crystal	space group	theory	remark	top optical phonon [cm-1]
W2AgO7	P-1	ML-DFT-r2SCAN	without LO-TO splitting	950